compound & symmetry & theory & result \\
\hline
BaCaSe₂ & No. 2 & ML-r2SCAN+rVV10 shifted to the HSE06 gap & index of refraction for c-polarized light (589 nm) 2.35 \\
RbKLi₂Te₂ & No. 99 & ML-DFT-r2SCAN & band gap E_g neglecting spin-orbit coupling (r2SCAN) 2.98 eV \\
Ba₅V₂F₉(F₂) & No. 15 & ML-DFT-r2SCAN & magnetization 0.070 T \\
BaSrCu₈Ge₄ & No. 87 & ML-DFT-r2SCAN & speed of sound (longitudinal) 4.38 km s⁻¹ \\